Read every value below as a machine-learned estimate of what the stated method would give, not as a calculation or measurement. Some random noise has been added.

If ML-predicted r2SCAN is used for amorphous Si0.9Ge0.1O2 on Si(001) with substitutional Sb on the Si site at the interface (remark: an idealized interface; a learned potential made the glass), the resulting best-site segregation energy (interface minus semiconductor interior) is -0.4 eV.
The bulk-to-interface transfer energy (dopant energy at the best interface site minus that in the semiconductor) for the amorphous Zn0.7Zr0.3O1.3/Si(001) heterointerface hosting F at an interstitial site (remark: an idealized interface; a learned potential made the glass), according to ML-predicted r2SCAN, is -1.4 eV.
Estimated segregation energy (best interface site versus semiconductor bulk, negative values favour pile-up) for substitutional As at the interface of Si(110) with an overlayer of PdGa (remark: an idealized interface) (ML-predicted r2SCAN): -0.6 eV.
Within the ML-predicted r2SCAN approximation, the interface segregation energy for Na at an interstitial site at the ErSi/Si(110) interface (remark: an idealized interface) takes the value -0.3 eV.
ML-predicted r2SCAN predicts the solute segregation energy (energy with the dopant at its preferred interface site less that with it in the semiconductor) for substitutional Al at an interface site in the HfH2 (relaxed from COD 2310961)/Si(001) stack (remark: an idealized interface) to be -1.36 eV.
